Output of a DFT surrogate for real and hypothetical materials (not simulated directly).

Calculations on monoclinic Sr7Lu3Nb3Rh3O26 [No. 8] with ML-r2SCAN meta-GGA yield an incompressibility of 162 GPa. Calculations on Pm on Cd's site in Ag2CdSiSe4 [Pmn21] (in the growth that favours it most) with ML-r²SCAN with HSE06 band edges (remark: further charges may be stable) yield an energy of defect formation with the Fermi level at the gap centre of 1.13 eV. With ML-r²SCAN+rVV10, we obtain for amorphous Sb15Ge19Te44S22 (remark: a learned potential made the glass) a modulus of elasticity of 20.2 GPa. With ML-r²SCAN and r²SCAN+rVV10, we obtain for trigonal C12H16Cl2N2O [No. 156] an ε(0) of 3.73. With ML-r²SCAN+rVV10, we obtain for the (11-20) surface of rhombohedral CuFe3O6 [No. 146] a surface energy per unit area of 1.57 J m⁻². Calculations on hexagonal ScHfCu4Ga2 [No. 187] with ML-r2SCAN meta-GGA yield a shear modulus G of 67 GPa. With ML-HSE06+SOC, we obtain for the interface of In0.8125Al0.1875As0.4375P0.5625 with InAs0.4375P0.5625 on In0.375Ga0.625As(001) (remark: this method failed a lab check) a valence band offset Ev(In0.8125Al0.1875As0.4375P0.5625) − Ev(InAs0.4375P0.5625) of -0.16 eV. Calculations on F at the O position (F_{O}) in monoclinic BaBi2B4O10 [No. 14] with ML-r²SCAN with HSE06 band edges (remark: further charges may be stable) yield an ε(0/+) − Ev of 3.56 eV. Calculations on a-SiTaOxNy (Si:Ta = 59:41, O:N = 92:8) with ML-r2SCAN meta-GGA (remark: a learned potential made the glass) yield a formation energy per atom of -2.74 eV per atom. Calculations on Mg0.375Zn0.625O/Al0.1875Ga0.8125N on GaN(0001) with ML-HSE06+SOC (remark: this method failed a lab check) yield a valence band offset Ev(Mg0.375Zn0.625O) − Ev(Al0.1875Ga0.8125N) of -0.13 eV. Calculations on orthorhombic Sr3Mo2O7 [No. 71] with ML-r²SCAN+U yield an incompressibility of 154 GPa. With ML-DD-r²SCANH with spin-orbit coupling, we obtain for K3Na3Bi3Br5Cl10 [P-1] an estimated band gap Eg of 4.79 eV.